Approximate values from a learned model for real and hypothetical materials (not simulated directly)

Formula, Space group, Method, Bare plasma frequency ωpl [eV]
SrNiSi, P213, ML-r2SCAN, 2.5